Calculated results with some random noise added

| Compound | Space group | Case | Method | Remark | Result |
|---|---|---|---|---|---|
| InGaZnO₄ | P2/m, monoclinic | substitutional Al impurity at the Zn site next to a substitutional Al impurity at the Ga site (AlZn–AlGa), alloy with ordered site occupancy | approximate HSE06 | - | binding energy (positive if they attract) (Al_Ga(0) + Al_Zn(+1) → Al_Ga–Al_Zn(+1)) -0.15 eV |
| hafnon (HfSiO₄) | - | antisite Si on the Hf sublattice next to a substitutional La impurity at the Hf site (SiHf–LaHf) | approximate HSE06 | - | binding energy (positive if they attract) (Fermi level at the conduction band's bottom) -0.17 eV |
| diamond cubic Si | Fd3̄m, cubic | B on a lattice site next to B on a lattice site (BSi–BSi) | approximate HSE06 | - | binding energy (positive if they attract) (B_Si(-1) + B_Si(-1) + 2 h⁺ → B_Si–B_Si(0)) -0.42 eV |
| cuprite Cu₂O | - | substitutional Na impurity at the Cu site next to a substitutional Mg impurity at the Cu site (NaCu–MgCu) | approximate HSE06 | the host may rearrange around Mg_Cu–Na_Cu(0) | binding energy (positive if they attract) (between neutral defects) 0.32 eV |
| 4H-SiC | - | C self-interstitial next to a substitutional vanadium impurity at the Si site | approximate HSE06 | - | binding energy (positive if they attract) (vanadium_Si(0) + C_i(0) → vanadium_Si–C_i(0)) 2.42 eV |
| MgO | Fm3̄m, cubic | O-site vacancy next to a substitutional Li impurity at the Mg site (VO–LiMg) | approximate HSE06 | - | binding energy (positive if they attract) (between neutral defects) 4.15 eV |
| zinc-blende SiGe | - | Si-site vacancy next to a substitutional Sb impurity at the Si site (VSi–SbSi), alloy with ordered site occupancy | approximate HSE06 | Sb_Si–v_Si(-1) can rearrange into a lower defect; Sb_Si–v_Si can rearrange into a lower defect | binding energy (positive if they attract) (Sb_Si(+1) + v_Si(-2) → Sb_Si–v_Si(-1)) 0.67 eV |
| monoclinic ZrO2 | P21/c | C on O's site next to Ga on Zr's site | approximate HSE06 | - | binding energy (positive if they attract) (between neutral defects) 4.11 eV |
| rhombohedral perovskite LaAlO₃ | - | La-site vacancy next to a substitutional Mg impurity at the Al site (VLa–MgAl) | approximate HSE06 | the host may rearrange around Mg_Al–v_La(0) | binding energy (positive if they attract) (between neutral defects) 1.52 eV |
| β-Ga₂O₃ | C2/m, monoclinic | H interstitial next to a substitutional Zr impurity at the Ga site (Hᵢ–Zr_{Ga}) | approximate HSE06 | - | binding energy (positive if they attract) (Zr_Ga(+1) + H_i(+1) + 2 e⁻ → Zr_Ga–H_i(0)) 0.32 eV |
| baddeleyite-type HfO₂ | - | N interstitial next to a substitutional Ta impurity at the Hf site (Nᵢ–Ta_{Hf}) | approximate HSE06 | Ta_Hf–N_i can rearrange into a lower defect; N_i can rearrange into a lower defect | binding energy (positive if they attract) (Fermi level at the host's own trapped hole's level) -0.06 eV |
| wurtzite GaN | P63mc | C on Ga's site next to Fe on Ga's site | approximate HSE06 | - | binding energy (positive if they attract) (C_Ga(+2) + Fe_Ga(0) → C_Ga–Fe_Ga(+2)) -0.2 eV |